ML estimates for materials that may not exist (not simulated directly)

We ran ML-r2SCAN on CsSc(SeO3)2 (P63mc) and found that its formation energy from the elements is -1.88 eV/atom.
We ran ML-r2SCAN on tetragonal LaAu2ZnSi (lanthanum gold zinc silicide) (I-4m2) and found that its formation energy from the elements is -0.65 eV/atom.
We ran ML-r2SCAN+rVV10 on monoclinic Tl2YLuS4 (thallium yttrium lutetium sulfide) (P2/m) and found that its formation energy from the elements is -1.71 eV/atom.
When orthorhombic AlTi4Y5SiS12 (Pnma) is calculated with ML-PBEsol, the formation energy from the elements is -1.69 eV/atom.
We ran ML-r2SCAN+rVV10 on trigonal Lu2Mn2Te5 (lutetium manganese telluride) (P-3) and found that its formation energy from the elements is -1.05 eV/atom.
When cubic Ti-W-Ir-Ga compound TiWIrGa (F-43m) is calculated with ML-r2SCAN, the formation energy from the elements is -0.40 eV/atom.
We ran ML-r2SCAN on Ca12Ga14O33 (I-4) and found that its formation energy from the elements is -2.55 eV/atom.
We ran ML-r2SCAN+rVV10 on ScGa6 (P4/nbm) and found that its formation energy from the elements is -0.25 eV/atom.